Estimates, from a fitted model

ML-estimated fusion temperature [K]
ClISn: 536
CaO6PdTe: 1459
AsBa2I5Si: 964
In0.98Hg0.02: 394
Br6Cs3Pr: 1035
FeLu2Se4: 1707
F23Nb3S2: 315
Ni0.93Te0.1S0.9 (P6_3/mmc, hexagonal): 1297
F6K2Te: 778
NdSm: 1267
CaLaLiS3: 1671
SbRu2: 1727
Cd3Fe2: 1008
Cs3F6Nd: 1178
CsNSeZr: 1499
tin tetrachloride: 290
EuBr3 (P63/m): 883
Fe2O4Pd: 1592
AsInNi5: 1339
indium(III) chloride (C2/m, monoclinic): 680
BaHg2: 923
PdY: 1695
BaBrI3: 693
Rb3Ru2Cl9: 712
SrAs: 1628
boron monoselenide: 1281
Cs3I8LaNi: 891
Ag2Se5 (Pnma, orthorhombic): 638
lithium dimolybdate: 891
Sb2Sr: 1223
Fe4GeNa2Se7: 1014
ErHoO5W: 2162